Compound, Symmetry, Case, Theory, Remark, Result
"In0.125Ga0.875As0.5625P0.4375/In0.375Al0.0625Ga0.5625P, strained to GaAs (110)", -, -, ML-HSE06 + SOC, this method failed a lab check, conduction band offset (In0.375Al0.0625Ga0.5625P relative to In0.125Ga0.875As0.5625P0.4375) 0.18 eV
KB(SO4)2, P-1, (011) surface, an ML model of the study of adsorption in HSE06 (starting from r²SCAN's structures), -, NH3 adsorption energy (HSE06) -0.94 eV
Y3In4Cu15W, P-4m2, (116) surface, ML-r²SCAN+rVV10, -, work function φ 4.15 eV
In3Ge2Bi3O13, Pcca, -, ML-r²SCANh, without LO-TO splitting, ω_max(Γ) 865 cm-1
potassium in palladium at 450 K, -, -, ML-r²SCAN, -, grain boundary segregation free energy -1.01 eV
SrPtAs2O5, P21/c, -, ML-r²SCAN, without LO-TO splitting, ω_max(Γ) 842 cm-1
Ca3CoIrO6, C2/c, (1 1 0)-oriented surface, ML-r²SCAN+U+rVV10, -, ionisation energy 3.25 eV
I41md TaP(101) on Pm-3m BaSnO3(100), -, -, ML-r²SCAN+rVV10 with HSE06 band edges, this method failed a lab check, Schottky barrier height for electrons -0.52 eV
As2Te3 (100) [C2/m]/PbTiO3 (210) [P4mm], -, -, ML-r²SCAN+rVV10 with HSE06 band edges, -, valence band offset (As2Te3 relative to PbTiO3) 0.70 eV
Am4B4O11F2, C2/c, -, ML-r²SCAN and HSE06, -, ion-clamped dielectric constant 3.60
rhenium in aluminum at 750 K, -, -, ML-r²SCAN, -, grain boundary segregation free energy -0.29 eV
Ag3Sn (001) [Pmmn]/InP (110) [F-43m] contact, -, -, ML-r²SCAN+rVV10 with HSE06 band edges, this method failed a lab check, Schottky barrier height for electrons 0.47 eV
PH27Ru4Au2C30F4, P3, -, ML-r²SCAN+rVV10, -, predicted bandgap 1.72 eV
P in Ir at 900 K, -, -, ML-r²SCAN, -, grain boundary segregation free energy -1.74 eV
Mg2Pt6B, P4/mmm, -, ML-r²SCAN, -, bulk modulus K 201 GPa
BaPdAg, P-6m2, -, ML-DFT-LDA, -, rigidity modulus 20.7 GPa
InFe3O6, Cm, -, ML-r²SCANh, -, ion-clamped dielectric constant 5.20
Pt2B (10-10) [P63/mmc]/SrMg2As2 (0001) [P-3m1] contact, -, -, ML-r²SCAN+rVV10 with HSE06 band edges, this method failed a lab check, Schottky barrier height for electrons 0.99 eV
Pb3ZrTi2O9, Cm, Nb on Ti's site, ML-HSE, further charges may be stable, (0/+1) defect level above the top of the valence band 3.02 eV
Se77As17Ge3Sb3 glass, -, -, ML-r²SCAN, a learned potential made the glass, DC dielectric constant 10.4
InAlSb2, R3m, Mg on In's site, ML-DD-RSH-CAM, further charges may be stable, (−1/0) defect level above the top of the valence band 0.02 eV
BaNiO2, Cmcm, C_O, ML-r²SCAN with HSE06 band edges, further charges may be stable, (−1/0) defect level above the top of the valence band 1.47 eV
CoAl3, P63/mmc, (10-10)-oriented surface, an ML model of the study of adsorption in HSE06+D4 (starting from r²SCAN's structures), -, adsorption energy ΔE_S calculated with HSE06+D4 -1.95 eV
amorphous Si65Sc30Y5 oxynitride with 6% N, -, -, ML-HSE, a learned potential made the glass, predicted Eg (with band tails) 5.00 eV
Ca3Cu, Cmcm, -, ML-r²SCAN, -, predicted bandgap 0.00 eV
Ba3LaCoO6, R-3c, -, ML-r²SCAN, -, ion-clamped dielectric constant 4.73
AlMo(BO3)2, R-3, -, ML-r²SCAN+U and HSE06, -, ion-clamped dielectric constant 3.54
Zn2AsBSe4, I-4, Be_B, ML-r²SCAN with HSE06 band edges, further charges may be stable, (−1/0) defect level above the top of the valence band 0.09 eV
"BaO (100) [Fm-3m]/La2SiO5 (10-1) [P21/c], coincidence cell 2", -, -, ML-r²SCAN+rVV10 with HSE06 band edges, -, valence band offset (BaO relative to La2SiO5) 1.48 eV
Rh (rhodium), Fm-3m, isolated Sn solute atom, ML-r²SCAN, -, ΔH_sol (elemental solute reference) -0.70 eV
K (110) [Im-3m]/Ba3Nb2O8 (0001) [R-3m] contact, -, -, ML-r²SCAN+rVV10 with HSE06 band edges, this method failed a lab check, Schottky barrier height for electrons 0.96 eV
"Ta3N5 (110) [Cmcm]/BAs (111)A [F-43m] junction, coincidence cell 3", -, -, ML-r²SCAN+rVV10, this method failed a lab check, work per unit area to separate the interface into two free surfaces 2.15 J m⁻²